orthorhombic NiGePt (111) in Cmmm, #65 by ML-DFT-r2SCAN → γ$_{surf}$ 1.3 J m⁻²
tetragonal TiCu$_{2}$P$_{2}$ (110) in I4/mmm, #139 by ML-DFT-r2SCAN → γ$_{surf}$ 0.7 J m⁻²
tetragonal Li$_{8}$TiP$_{4}$ in P4$_{2}$mc, #105 by ML-r²SCAN, quasi-harmonic to first order → r2SCAN-calculated average linear thermal expansivity at room temperature 23 10⁻⁶/K
Rb2AsTe2 in Ama2, at 300 K by ML-DFT-r2SCAN → k$_{L}$ (no isotope scattering) 0.27 W/m·K
amorphous Ta61Ti26Se13 oxide by ML-r²SCAN+rVV10 (remark: a learned potential made the glass) → Young's modulus 87 GPa
In0.125Ga0.875As/In0.6875Al0.3125P on In0.1875Al0.8125As(001) by ML-HSE06 + SOC (remark: this method failed a lab check) → conduction band discontinuity ΔE$_{c}$ (positive if higher in In$_{0.6875}$Al$_{0.3125}$P) 0.5 eV
amorphous SiO$_{2}$–HfO$_{2}$ dielectric stack incorporating a layer of Sm–Hg–O with cation fractions of 75% Sm and 25% Hg by ML-DFT-r2SCAN (remark: a learned potential made the glass; this method failed a lab check; the HfO2 is largely crystalline) → threshold voltage shift ΔV$_{th}$ -0.72 V
rhombohedral Ba$_{3}$MgIrO$_{6}$ (01-12) in R-3c, #167 by ML-DFT-r2SCAN → γ$_{surf}$ 1.0 J m⁻²